Compound  Symmetry  Case  Method  Remark  Result
Sr0.5Pb0.5ZrO3/PbTiO3 on PrScO3(001)  -  -  an ML model of a dielectric-dependent hybrid + spin-orbit coupling  this method failed a lab check  band offset VBM(Sr0.5Pb0.5ZrO3) − VBM(PbTiO3) -0.16 eV
gallium nitride/a-Pr0.8Mg0.2O1.4 interface  -  -  ML-r²SCAN with hybrid band edges  a learned potential made the glass; this method failed a lab check; 4f levels left out  band offset CBM(Pr0.8Mg0.2O1.4) − CBM(GaN) 1.44 eV
KSmS2(10-14) deposited on rhombohedral molybdenum disulfide (0001)  -  -  ML-r²SCAN+rVV10  this method failed a lab check  work of separation 0.35 J/m²
La3Zr/a-ZrO2 stack  -  -  ML-DFT (r2SCAN)  a learned potential made the glass; this method failed a lab check  effective workfunction Φ_eff 3.59 eV
ZrZn2 on top of β-Ga2O3(001)  -  -  ML-r²SCAN with HSE06 band edges  this method failed a lab check  Schottky barrier Φ_n -0.01 eV
F-43m ZnSe(110) on Fd-3m C(100), fit 4  -  -  ML-r²SCAN+rVV10  this method failed a lab check  work of separation 1.77 J/m²
amorphous Sb36Si9Ge8Te47  -  -  ML-r²SCAN+rVV10  a learned potential made the glass  Young's modulus 22.4 GPa
Sr2Ca4Hg3Te3O18(001) surface  P-1  -  ML-DFT (r2SCAN)  -  surface energy γ 0.81 J/m²
ZrMnPd6  Fm-3m  -  ML-DFT (r2SCAN)  -  estimated E_gap 0.00 eV
Cs2MgS2  Ibam  Mg on S's site  ML-r²SCAN with HSE06 band edges  further charges may be stable  donor level (+/0) above E_v 2.73 eV
SnMg3C2  P63/mmc  -  ML-r²SCAN, quasi-harmonic to first order  -  mean linear thermal expansion coefficient at room temperature from r2SCAN 13.2 10⁻⁶/K
C16H16ClNO3S  P21  -  ML-hybrid DFT (HSE06)  -  ion-clamped dielectric constant 2.75
EuZn2As2  P-3m1  -  ML-DFT (r2SCAN)  -  estimated E_gap 0.00 eV
Re3Ti/a-SiO2 stack  -  -  ML-DFT (r2SCAN)  a learned potential made the glass  work of separation W_sep without relaxation 2.28 J/m²
Ag2Cu(NO3)4  P21/c  Ag migration by the vacancy mechanism, charge: 1, path: the easiest  ML-r²SCAN on a learned potential's paths  -  E_m 0.61 eV
Ti3Cu4 on top of 6H-SiC(0001)  -  -  ML-DFT (r2SCAN)  -  interface energy per unit area 1.08 J/m²
BeGeN2  Pna21  -  ML-DFT (r2SCAN)  -  average linear thermal expansion coefficient at room temperature 4.1 10⁻⁶/K
fluorine in hexagonal close-packed cobalt at 450 K  -  -  ML-DFT (r2SCAN)  -  grain-boundary segregation free energy ΔG_seg -1.16 eV
UTe7O24  R3m  -  ML-r²SCAN+U  -  estimated E_gap 1.73 eV
amorphous SiO2/HfO2 with a mixed-oxide dipole layer (75% B, 25% Y)  -  -  ML-DFT (r2SCAN)  a learned potential made the glass; this method failed a lab check; the HfO2 is largely crystalline  ΔV_th -0.229 V
TmMg(100)/PZT 50/50 (110) [perovskite (100)]  -  -  ML-r²SCAN+rVV10 with HSE06 band edges  this method failed a lab check; 4f levels left out  Schottky barrier Φ_n 0.26 eV
shandite Ni3Pb2S2  -  -  ML-r²SCAN+rVV10  -  estimated E_gap 0.00 eV
Ag2ZrO2(AsO3)2  C2/m  -  ML-hybrid DFT (HSE06)  -  estimated E_gap 3.54 eV
Sn2BiSb(0001) surface  R-3m  -  ML-DFT (PBEsol)  -  WF 4.30 eV
BiOs/a-HfSiO4 stack  -  -  ML-DFT (r2SCAN)  a learned potential made the glass  work of separation W_sep without relaxation 0.12 J/m²
TmInGa  Amm2  -  ML-DFT (r2SCAN)  -  intraband plasma frequency 3.98 eV
Be5Si14Pd6C27  P-1  -  ML-hybrid DFT (HSE06)  -  estimated E_gap 0.57 eV
CuPd(110) on CaO(110) (rock salt structure)  -  -  ML-r²SCAN+rVV10  this method failed a lab check  work of separation 1.70 J/m²
calcium metal  Fm-3m  Mn as a dilute alloying solute  ML-DFT (r2SCAN)  -  E_sol relative to the pure solute element 0.74 eV
ordered OsGe0.75Si0.25  C2  -  ML-r²SCAN+rVV10  -  lattice contribution to the thermal conductivity at room temperature (directional average, single isotope per element, r2SCAN + BTE) 6.4 W/(m K)
Au3Mg/a-HfO2 stack  -  -  ML-DFT (r2SCAN)  a learned potential made the glass; this method failed a lab check  effective workfunction Φ_eff 4.02 eV
crystalline Hf3Al/a-ZrO2 stack  -  -  ML-DFT (r2SCAN)  a learned potential made the glass; this method failed a lab check  effective workfunction Φ_eff 3.60 eV